Estimates, from a fitted model

For each compound: ML-estimated band gap [eV]; ML-estimated Debye temperature Θ_D [K]; ML-estimated energy of formation [eV/atom]
AgBC₂O₆ (C2/c, #15) = 4.41 323 -1.55
AlV₃O₉ = 2.58 447 -2.52
Zn₆In₅AgSe₆S₈ = 2.06 234 -0.77
NaIn0.96Bi0.04O2 = 3.72 447 -1.90
Ba2DyAlO5 = 5.28 365 -3.43
CaAsO₃ = 4.42 395 -2.38
Ho₃In₂Al₀.₀₁Ga₂.₉₉O₁₂ = 4.22 459 -2.83
SrAl2Ge2O8 (C2/c) = 5.63 428 -2.81
PtNO (P2₁/c, #14) = 1.41 313 -0.04
Cu₀.₃Zn₀.₇H₂O₂ (P-3m1, #164) = 3.39 429 -1.24
La₃AsSe₅Br₂ (Cc, #9) = 2.03 204 -1.75
WI₂O₆ = 2.55 238 -1.07
SrV₂SeO₈ = 2.44 345 -2.24
Ba₂AlInTe₅ = 1.50 165 -1.21
Si₀.₃Ge₀.₇O₂ = 5.87 437 -2.31
SnH₅CI₁.₈Br₁.₂N₂ = 1.84 149 -0.33